crystal, space group, case, method, remark, result
Zn in the Pt matrix (T = 400 K), -, -, ML-r2SCAN, -, grain boundary segregation free energy -0.01 eV
Y4GeS3, No. 166, -, ML-r2SCAN, -, enthalpy of formation -1.96 eV per atom
Ca8Mg2Zn, No. 12, -, ML-r2SCAN, -, G 9.5 GPa
BaSnO3, Pm-3m, (210) surface, ML-r2SCAN+rVV10, -, specific surface energy 1.65 J/m^2
AgIn3As2Se2, No. 115, vanadium on the In site, ML-DD-RSH-CAM, further charges may be stable, (1+/0) thermodynamic transition level above the valence band edge 0.01 eV
Ba2ZnCdTe4, I-42m, -, ML-DD-r2SCANH with spin-orbit coupling, -, estimated energy gap 1.85 eV
FeZn2Te3, No. 9, -, ML-HSEsol, -, high-frequency dielectric constant 7.82
Ni5Cu2Zn6, No. 217, -, ML-r2SCAN, -, G 55 GPa